# A fitted model's guesses for known or invented materials (not first-principles results)

Calculations on Y<sub>5</sub>Co<sub>5</sub>Al (#63) with ML-r2SCAN yield a minimum plasma frequency of 1.36 eV.
With ML-r2SCAN, we obtain for Sr<sub>3</sub>Mg<sub>3</sub>Pd<sub>2</sub>Ga (#189) a minimum plasma frequency of 2.89 eV.
Calculations on NbV<sub>2</sub>Pt<sub>6</sub> (#12) with ML-r2SCAN+rVV10 yield a minimum plasma frequency of 2.07 eV.
With ML-r2SCAN, we obtain for Y3Mg4Pt4 (Immm) a minimum plasma frequency of 3.05 eV.
Calculations on Sn<sub>14</sub>RhGa (#38) with ML-r2SCAN yield a minimum plasma frequency of 3.60 eV.
Calculations on Mg<sub>17</sub>Zn<sub>4</sub>FeSi (#115) with ML-r2SCAN yield a minimum plasma frequency of 3.84 eV.
Calculations on Y3Ag4Ga4 (Immm) with ML-r2SCAN yield a minimum plasma frequency of 3.45 eV.
With ML-r2SCAN, we obtain for Pd<sub>6</sub>PtNi<sub>5</sub> (#10) a minimum plasma frequency of 4.89 eV.